Estimates, from a fitted model

Table. ML-estimated bandgap [eV].
C0.85N0.15 | 2.7
Li2KSb | 1.5
Ga2CdNd2Se4S3 | 2.4
Zn2TeWO7 | 4.1
BMnO5P | 5.9
Os1.95Fe0.05C7O7 | 3.2
Ge0.35Sn0.65O2 | 3.9
Mo0.87W0.13S0.62Se1.38 | 1.7
Tm0.06Yb1.94O3 | 5.0
ZnK2Si3Te8 | 1.7
Ce0.8Sm0.2O1.925 | 3.2
Si0.1C0.9 | 4.4
CuBeInSe3 | 1.9
In0.3Ga0.7As0.18P0.82 | 2.0
AgAlS6Sn2 | 2.0
Ca0.24Ti0.76O2 | 3.2
BaKAsS4 (No. 62) | 2.9
La2Rb2Sb2O9 | 4.0
CsK(PSe4)2 | 2.3
BeAg2GeSe4 | 2.0
SnYb12O20 | 4.8
SnClN | 2.5
VRb3O8 | 2.6
ScBa2InO5 | 3.8